Machine-learning estimates, not calculations

Q: What does ML-hybrid DFT (HSE06) give for a nearest-neighbor N_C–Cl_C pair in 4H-carborundum (remark: shallow levels aren't counted)?
A: The (2+/+) CTL above the VBM is 2.17 eV.

Task: estimate the ML-estimated hybrid DFT (HSE06) result for a nearest-neighbor Cu_Hf–Al_Hf pair in monoclinic hafnium dioxide (P21/c, monoclinic) (remark: shallow levels aren't counted).
Answer: (3-/4-) CTL above the VBM 3.42 eV

Task: estimate the ML-predicted hybrid DFT (HSE06) result for a nearest-neighbor Mn_i–Si_Ga pair in GaN (gallium mononitride) (remark: shallow levels aren't counted).
Answer: (3+/2+) CTL below the CBM 2.18 eV

Task: estimate the ML-estimated hybrid DFT (HSE06) result for a nearest-neighbor V_Al–P_Al pair in sapphire (aluminium oxide).
Answer: Eb (isolated defects minus complex) for P_Al[2-] + V_Al[3-] → (P_Al–V_Al)[5-] -1.12 eV

Q: What does surrogate hybrid DFT (HSE06) give for a nearest-neighbor K_i–V_In pair in c-indium sesquioxide?
A: The Eb (isolated defects minus complex) for V_In[0] + K_i[+] → (V_In–K_i)[+] is 1.04 eV.

Q: What does ML-estimated hybrid DFT (HSE06) give for a nearest-neighbor V_Hf–Y_Hf pair in monoclinic ordered Hf0.5Zr0.5O2 (Pc, monoclinic) (an ordered alloy) (remark: shallow levels aren't counted)?
A: The (3-/5-) CTL above the VBM is 2.16 eV.

Q: What does ML-hybrid DFT (HSE06) give for a nearest-neighbor La_B–In_B pair in cubic BN (boron nitride) (F-43m, cubic) (remark: shallow levels aren't counted)?
A: The (2+/+) CTL above the VBM is 0.33 eV.

Q: What does estimated hybrid DFT (HSE06) give for a nearest-neighbor V_In–Cl_As pair in CuAu-type In0.5Ga0.5As (an ordered alloy) (remark: shallow levels aren't counted)?
A: The (+/0) CTL above the VBM is 0.03 eV.